Neural-network predictions for materials that may not exist

Within ML-DFT-r2SCAN, Ag4NiSe (P4/mmm) is found to have an imaginary part of the dielectric constant due to interband transitions at 3 eV of 10.0.
Within ML-DFT-r2SCAN, Ru2Rh3Pd3 (Pmmm) is found to have an imaginary part of the dielectric constant due to interband transitions at 3 eV of 15.0.
Within ML-DFT-r2SCAN, gallium suboxide (P63/mmc) is found to have an imaginary part of the dielectric constant due to interband transitions at 3 eV of 10.3.
Within ML-DFT-r2SCAN, Ti2VCo (Fm-3m) is found to have an imaginary part of the dielectric constant due to interband transitions at 3 eV of 24.1.
Zr2TiGe6Mo9C6 (I4/m) was studied in ML-DFT-r2SCAN, where its imaginary part of the dielectric constant due to interband transitions at 3 eV equals 16.7.
Within ML-DFT-r2SCAN, YScZn17 (R3m) is found to have an imaginary part of the dielectric constant due to interband transitions at 3 eV of 23.8.
Within ML-DFT-r2SCAN, TaVIn15Ag15 (P63mc) is found to have an imaginary part of the dielectric constant due to interband transitions at 3 eV of 9.9.
Within ML-DFT-r2SCAN, TaIrCu2 (R32) is found to have an imaginary part of the dielectric constant due to interband transitions at 3 eV of 20.7.
Within ML-DFT-r2SCAN, Y2Pt3CuSi4 (P-4m2) is found to have an imaginary part of the dielectric constant due to interband transitions at 3 eV of 10.3.
Ca2Eu3Ga8Sb16Pd2 (I4/mmm) was studied in ML-DFT-r2SCAN, where its imaginary part of the dielectric constant due to interband transitions at 3 eV equals 17.6.
Sr2AuGa3Ge4 (P-4m2) was studied in ML-DFT-r2SCAN, where its imaginary part of the dielectric constant due to interband transitions at 3 eV equals 17.8.
Within ML-DFT-r2SCAN, NiMn3In6 (P3m1) is found to have an imaginary part of the dielectric constant due to interband transitions at 3 eV of 14.7.